To the reader: each result here is what a machine-learned model estimates the named functional would give, not a calculation or measurement. Some random noise has been added.

ML-HSE06 puts the defect binding energy (pair and separate parts all uncharged, positive means bound) for monolayer MoSe2 with H substituting for Se sitting right next to an added vanadium atom on top of the layer at 2.01 eV.
The entry for Sr occupying one Al site with Ta occupying one Al site as its nearest neighbour in zinc-blende AlAs records the ML-HSE06 binding energy (separated minus paired, all defects neutral) as 2.4 eV.
If you need the pairwise binding energy for Hf substituting for Ga and the N interstitial in adjacent positions in the zinc-blende GaAs lattice (remark: all defects neutral), ML-HSE06 gives 2.71 eV.
Based on ML-HSE06, the pair binding energy for Ag on the Ga sublattice and an extra Au atom between lattice sites side by side in GaAs (remark: all defects neutral) is estimated at 1.2 eV.
Within the ML-HSE06 approximation, the binding energy for Zn at a site normally held by Si in the first coordination shell of the Al interstitial in α-quartz SiO2 (remark: all defects neutral) takes the value about 10.10 eV.
Our ML-HSE06 estimate of the pairing energy (isolated neutral defects minus neutral pair, positive if bound) for one Ru atom in an interstitial position paired with the Sb_Se substitutional defect at nearest-neighbour distance in WSe2 (P63/mmc) is 1.4 eV.
Here the binding energy (cost of moving the two defects far apart, all species neutral) for a defect pair in hafnon, HfSiO4 with an interstitial Na atom next to Cl at an interstitial site is given by ML-HSE06 as about 5.1 eV.
In the ML-HSE06 description of P occupying one S site and a single In atom replacing W side by side in monolayer WS2, the pair binding strength (energy by which the neutral pair lies below its separate neutral constituents) is 0.9 eV.
The entry for the 1NN complex of Cl at a site normally held by S with the Se_S substitutional defect in monolayer MoS2 records the ML-HSE06 pair stabilization energy (energy saved by combining two neutral defects into a neutral complex) as 0.6 eV.
Based on ML-HSE06, the association energy (energy released on pairing, with all species neutral) for a single Nb interstitial immediately neighbouring an interstitial S atom in zinc-blende GaSb is estimated at 1.06 eV.
We consider N occupying one O site as a nearest neighbour of P substituting for Sr in SrTiO3, for which the ML-HSE06 binding energy (cost of moving the two defects far apart, all species neutral) is 2.97 eV.
If you need the defect-pair binding energy for substitutional P on the S site adjacent to the Al interstitial in zinc-blende ZnS (remark: all defects neutral), ML-HSE06 gives about 4.4 eV.
Evaluating the binding energy (neutral pair relative to its separate neutral parts, positive if bound) for a defect pair in zinc-blende GaP with the As_P substitutional defect next to C on the P sublattice with ML-HSE06 gives about 0.4 eV.
If ML-HSE06 is used for bulk hexagonal BN with the P-on-N substitution sitting right next to a single Ti interstitial, the resulting pair dissociation energy (energy needed to split the neutral pair into isolated neutral defects) is 1.2 eV.
Density functional theory with ML-HSE06 puts the defect-defect binding energy for an extra W atom on the monolayer and one F atom adsorbed on the sheet side by side in monolayer MoSe2 (remark: all defects neutral) at 2.2 eV.
